{"compound": "Sm4N3", "space_group": "C2/m", "system": "(001) face", "method": "ML-r2SCAN+rVV10", "specific surface energy [J m⁻²]": 1.34}
{"compound": "Ba5YO6", "space_group": "C2/m", "system": "(101) surface", "method": "ML-r²SCAN", "specific surface energy [J m⁻²]": 0.40}
{"compound": "Ni3Fe7B2C4", "space_group": "P4/mmm", "system": "(102) face", "method": "ML-r²SCAN", "specific surface energy [J m⁻²]": 1.93}
{"compound": "Nb2CN", "space_group": "R-3m", "system": "(10-14) face", "method": "ML-r²SCAN", "specific surface energy [J m⁻²]": 1.48}
{"compound": "Bi3Al3SrO14", "space_group": "P3c1", "system": "(01-12) face", "method": "ML-r²SCAN", "specific surface energy [J m⁻²]": 0.98}
{"compound": "Y5Sc4Al3Si3Ag4", "space_group": "Pmmn", "system": "(001) surface", "method": "ML-r²SCAN", "specific surface energy [J m⁻²]": 1.21}
{"compound": "Na2Li3H4", "space_group": "R-3m", "system": "(10-14) face", "method": "ML-r²SCAN", "specific surface energy [J m⁻²]": 0.35}
{"compound": "CaMg", "space_group": "Pm-3m", "system": "(111) surface", "method": "ML-r2SCAN+rVV10", "specific surface energy [J m⁻²]": 0.75}
{"compound": "Co4Fe7Si", "space_group": "P4/mmm", "system": "(113) face", "method": "ML-r²SCAN", "specific surface energy [J m⁻²]": 2.66}
{"compound": "Pd5Ir4Ag4ScY4", "space_group": "P-4m2", "system": "(001) face", "method": "ML-r²SCAN", "specific surface energy [J m⁻²]": 1.35}
{"compound": "CaZr3S", "space_group": "Cmcm", "system": "(010) face", "method": "ML-DFT-LDA", "specific surface energy [J m⁻²]": 1.06}
{"compound": "WNb2TiO10", "space_group": "P21/m", "system": "(10-2) face", "method": "ML-r²SCAN", "specific surface energy [J m⁻²]": 0.64}